These calculated values have been blurred a little, so none is exact

- 3C-SiC (F-43m), O on C's site next to P on Si's site: approximate HSE transition level below conduction band (+3/+2) 1.63 eV
- monoclinic HfO2 (P21/c), interstitial N: approximate HSE (remark: N_i can rearrange into a lower defect) transition level above valence band (0/-1) 2 eV
- hexagonal BN, defect pair of an aluminum dopant on a boron site and a boron-on-nitrogen antisite: approximate HSE (remark: Al_B–B_N(+4) may not be converged; Al_B–B_N(+3) may not be converged) transition level above valence band (+4/+3) 0.14 eV
- wurtzite AlN (P63mc), Si on Al's site next to a vacancy of Al: approximate HSE (remark: v_Al can rearrange into a lower defect) binding energy (positive if they attract) (Si_Al(+1) + v_Al(-2) → Si_Al–v_Al(-1)) 1.82 eV
- bixbyite In2O3 (Ia-3), Hf on In's site next to interstitial O: approximate HSE binding energy (positive if they attract) (Hf_In(+1) + O_i(+1) → Hf_In–O_i(+2)) 0.19 eV
- ordered Hf0.5Zr0.5O2 (Pc, no. 7), defect pair of a nitrogen dopant on an oxygen site and the oxygen vacancy, ordered mixed crystal: approximate HSE (remark: a level of N_O–v_O may be missing) binding energy (positive if they attract) (N_O(-1) + v_O(-1) → N_O–v_O(-2)) -0.16 eV
- monoclinic ZrO2 (P21/c, no. 14), defect pair of a calcium dopant on a zirconium site and an interstitial fluorine atom: approximate HSE (remark: Ca_Zr–F_i(-1) can rearrange into a lower defect; the host may rearrange around Ca_Zr–F_i(-1); Ca_Zr–F_i can rearrange into a lower defect) transition level above valence band (-1/-3) 2 eV
- alpha-Al2O3, defect pair of a carbon dopant on an oxygen site and a germanium dopant on an aluminum site: approximate HSE (remark: C_O–Ge_Al(+5) may not be converged; C_O(+4) may not be converged) binding energy (positive if they attract) (C_O(+4) + Ge_Al(+1) → C_O–Ge_Al(+5)) -1.56 eV
- beta-Si3N4 (P63/m), Hf on Si's site next to interstitial O: approximate HSE binding energy (positive if they attract) (Fermi level at the valence band's top) 0.8 eV
- 2H-WSe2, defect pair of a niobium dopant on a tungsten site and a phosphorus dopant on a selenium site: approximate HSE binding energy (positive if they attract) (Nb_W(-1) + P_Se(0) → Nb_W–P_Se(-1)) -0.54 eV
- β-Ga2O3 (C2/m), Fe on Ga's site next to Si on Ga's site: approximate HSE transition level below conduction band (+1/0) 0.48 eV
- Si-I, defect pair of substitutional platinum and substitutional tin: approximate HSE binding energy (positive if they attract) (Pt_Si(+1) + Sn_Si(0) → Pt_Si–Sn_Si(+1)) 0.3 eV